formula, space group, case, functional, remark, result
hexagonal SnTh3Ge2Cl18, P-6m2, -, ML-r2SCAN+rVV10, -, estimated least direct gap with spin-orbit coupling 2.60 eV
a-B23C52Si25 (2.243 g/cm3), -, -, ML-r2SCAN+rVV10, a learned potential made the glass; the potential biases the coordination, mean coordination 3.6
tetragonal RhCo2Ti, P4/mmm, -, ML-r2SCAN, -, elastic constant (C44) 130.7 GPa
tetragonal Nb2In11Ge6Pt21, I4/mmm, -, ML-r2SCAN, -, interband ε2 (1.5 eV) 28.3
monoclinic BiLuO2S, P21/m, -, ML-r2SCAN, -, highest polar longitudinal frequency 579 cm-1
orthorhombic RuTe, Pnma, -, ML-r2SCAN, -, vibrational free energy (200 K) 3.5 meV/atom
rhombohedral Ga3O7P, R3m, "H interstitial, in the growth regime where the defect forms most readily", ML-r2SCAN with HSE06 band edges, further charges may be stable, formation energy with Fermi level at valence band top (charge 0) 3.02 eV
trigonal Ti8Li6NaB18F2, P3m1, -, ML-r2SCAN, -, states at Fermi level 0.186 per eV per atom